Estimates, from a fitted model

Columns: ML-estimated enthalpy of formation ΔH_f [eV atom⁻¹]; ML-estimated Debye temperature θ_D [K]; ML-estimated highest phonon frequency [meV]; ML-estimated incompressibility [GPa]; ML-estimated atomic volume [Å³]
SnTe2 -0.21, 153, 21.5, 29, 31.5
TlNdO2 -2.5, 236, 52.8, 75, 18.31
Y2Zr2O7 -3.8, 582, 96.9, 170, 13.08
MgCuSi2 -0.12, 480, 49.5, 90, 16.02
ZnPd3 -0.36, 285, 26.7, 170, 14.46
CScO3 -2.7, 578, 184, 120, 10.76
As4Pt (P4/nbm) -0.37, 324, 33.9, 130, 19.44
CrSc6O12 -3.5, 583, 99.7, 170, 11.40
VGe2 -0.17, 492, 35.7, 130, 14.89
Na3BH6 -0.30, 415, 290, 19, 11.60
Rb2Ti6O13 -3.2, 515, 114, 120, 13.01
Pr2S2O9 -2.7, 408, 148, 90, 12.82
Mg3(AsS4)2 -0.9, 308, 56.3, 36, 22.1
InCl3 (#12) -1.4, 165, 38.3, 13, 26.6
C7F5 -0.66, 231, 236, 10, 12.35
Y3Ir2 -0.73, 207, 24.5, 100, 23.1
MoO2F2 -2.2, 275, 134, 22, 14.12
Rb2NaEuCl6 -2.3, 183, 32.8, 21, 30.3
Ti4Si2Rh9C3 -0.75, 401, 75.5, 240, 12.62
SrPd3 -0.47, 248, 25.1, 100, 18.41
CeIn2 -0.57, 207, 19.2, 60, 27.6
B2Se3 -0.23, 204, 112, 18, 22.0
Pr6H2C3O16 -2.9, 378, 259, 100, 12.86
Al9Rh3Yb (#155) -0.72, 445, 50.5, 130, 15.97